Every entry in this file is a machine-learned estimate of what the listed functional would return, not a calculated or measured result. Some random noise has been added.

For the binding energy (cost of moving the two defects far apart, all species neutral) of Ge with Sn on a host lattice site sitting right next to Hf on the Ge sublattice, surrogate HSE06 yields 0.4 eV.
System: La on the Mo sublattice and a vacancy on the Mo sublattice on neighbouring sites in bulk 2H-MoS2 (remark: all defects neutral); functional: surrogate HSE06; defect-pair binding energy: 1.3 eV.
For reference, the surrogate HSE06 pair binding energy (neutral charge states, negative if unbound) for Al at a site normally held by Si adjacent to one Cr atom in an interstitial position in SiGe, ordered as zinc blende (the real alloy is random) is 1.2 eV.
[surrogate HSE06] The defect-pair binding energy (all species neutral, positive for attraction) for one S atom in place of a host O atom next to an interstitial B atom in rutile GeO2 is -0.30 eV.
